Surrogate-model predictions for known or invented materials:

ML-DFT (r2SCAN) run on CeAuCd (Fdd2, No. 43) finished: formation energy = -0.6 eV/atom
ML-DFT (r2SCAN) run on Mg2SbSe (R-3m, No. 166) finished: formation energy = -0.8 eV/atom
ML-DFT (r2SCAN) run on CoGa3O6 (R3) finished: formation energy = -1.9 eV/atom
ML-r2SCAN+rVV10 run on RbH2S3 (C2, No. 5) finished: formation energy = -0.5 eV/atom
ML-vdW-DF3-opt2 run on Am2KO4F3 (R3m) finished: formation energy = -2.7 eV/atom
ML-DFT (r2SCAN) run on BaMg2(VO4)2 (P-3, No. 147) finished: formation energy = -2.9 eV/atom
ML-r2SCAN+rVV10 run on Cs4VS4 (P42/nmc) finished: formation energy = -1.4 eV/atom
ML-r2SCAN+U run on Ba3Sn2MoO9 (C2/m, No. 12) finished: formation energy = -2.6 eV/atom
ML-DFT (r2SCAN) run on WHfNi2 (C2/m, No. 12) finished: formation energy = -0.2 eV/atom
ML-DFT (r2SCAN) run on Y4Ni3Sn10 (P4mm, No. 99) finished: formation energy = -0.5 eV/atom
ML-DFT (r2SCAN) run on Ca2Au3Ge2 (C2/m, No. 12) finished: formation energy = -0.6 eV/atom
ML-DFT (r2SCAN) run on Y3ScGeAs2 (Cc, No. 9) finished: formation energy = -1.3 eV/atom